Q: What does ML-r2SCAN meta-GGA give for NbLi₇O₆ (R3)?
A: The mh* along c is 3.2 mₑ.

Q: What does ML-r2SCAN meta-GGA give for Ba2ScPd9 (P4/mmm)?
A: The ΘD is 237 K.

Q: What does ML-r2SCAN meta-GGA give for Mn₂Zr₅C₃ (R3̄m)?
A: The energy of the lowest-lying plasmon is 16.7 eV.

Task: estimate the ML-r2SCAN+U result for ZrFe₂Sr₃O₈ (P3̄m1).
Answer: estimated direct-gap volume deformation potential aV 0.64 eV